ML-r²SCAN gives Bi2 Ca1 O6 Ti1 [R3] a predicted dE_g/d ln V of 1.50 eV. ML-r2SCAN+U predicts that CaCrO(AsO4) [C2/c] has a predicted dE_g/d ln V of -1.75 eV. ML-r2SCAN+rVV10 gives tin sesquioxide (Sn₂O₃) [Cmcm] a predicted dE_g/d ln V of 3.94 eV. ML-r2SCAN+rVV10 predicts that C₂₁H₁₅BrOS [P1̄] has a predicted dE_g/d ln V of 1.10 eV.